ML-r2SCAN predicts that Ba3H2As4O14 (space group C2/c) has a shear modulus of 22.2 GPa. ML-PBEsol gives MgInSi (space group P21/c) a shear modulus of 22.1 GPa. ML-r2SCAN gives Ti3MoN5 (space group Cmc21) a shear modulus of 164 GPa. ML-r2SCAN gives Ba3P2Si2N8 (space group No. 29) a shear modulus of 67 GPa. ML-r2SCAN+rVV10 predicts that Sm3Si2O6Cl5 (space group No. 12) has a shear modulus of 28.1 GPa. ML-r2SCAN+rVV10 predicts that Rb3NaCa12O14 (space group Pm) has a shear modulus of 48.1 GPa. ML-r2SCAN gives Zr5Sb22Te3Pb3 (space group No. 162) a shear modulus of 25.2 GPa. ML-r2SCAN predicts that ErRh2B2C (space group I4/mmm) has a shear modulus of 52 GPa.